NiSnMoO6 (No. 15) / ML-r²SCAN+U / c_v at 298 K 0.453 kJ/(kg K)
Ca5Sb2S6 (C2/m) / ML-r²SCAN+rVV10 / c_v at 298 K 0.473 kJ/(kg K)
ordered CaVCd0.25Hg0.75O4F (No. 15) / ML-r2SCAN / c_v at 298 K 0.446 kJ/(kg K)
KV(CO4)2 (R-3) / ML-r²SCAN+U / c_v at 298 K 0.772 kJ/(kg K)
Al4Sn2O (No. 139) / ML-r2SCAN / c_v at 298 K 0.438 kJ/(kg K)
CdAu2F8 (No. 14) / ML-r2SCAN / c_v at 298 K 0.355 kJ/(kg K)
RbNaNdTaO5 (No. 129) / ML-r2SCAN / c_v at 298 K 0.355 kJ/(kg K)
BaMg2Fe2O6 (I4/mmm) / ML-r²SCAN+U / c_v at 298 K 0.553 kJ/(kg K)
LaLuO3 (Cm) / ML-r2SCAN / c_v at 298 K 0.291 kJ/(kg K)
CaMg2S3 (No. 164) / ML-r2SCAN / c_v at 298 K 0.732 kJ/(kg K)
BaSn2O5 (Pnma) / ML-r2SCAN / c_v at 298 K 0.346 kJ/(kg K)
Ni2MnIn (Fm-3m) / ML-r2SCAN / c_v at 298 K 0.327 kJ/(kg K)
C8H10Br2NiN4O2 (No. 15) / ML-r²SCAN+rVV10 / c_v at 298 K 0.709 kJ/(kg K)
manganese hexafluorotitanate (No. 2) / ML-r²SCAN+U / c_v at 298 K 0.760 kJ/(kg K)
NASICON-type NaTi2(AsO4)3 / ML-r2SCAN / c_v at 298 K 0.614 kJ/(kg K)
PmScSiO5 (No. 2) / ML-r²SCAN+rVV10 / c_v at 298 K 0.477 kJ/(kg K)
CsCuSe (No. 63) / ML-r²SCAN+rVV10 / c_v at 298 K 0.258 kJ/(kg K)
HfPdB (P-62m) / ML-r2SCAN / c_v at 298 K 0.217 kJ/(kg K)
KNaIn2Te3Au (No. 5) / ML-r²SCAN+rVV10 / c_v at 298 K 0.222 kJ/(kg K)
scandium carbodiimide (No. 167) / ML-r2SCAN / c_v at 298 K 0.824 kJ/(kg K)
Sr2SnS4 (Cmmm) / ML-r²SCAN+rVV10 / c_v at 298 K 0.385 kJ/(kg K)
SrFeSn2F8 (No. 2) / ML-r²SCAN+U / c_v at 298 K 0.505 kJ/(kg K)
Mg2ZnO3 (No. 62) / ML-r2SCAN / c_v at 298 K 0.710 kJ/(kg K)
RbYSiS4 (No. 4) / ML-r2SCAN / c_v at 298 K 0.467 kJ/(kg K)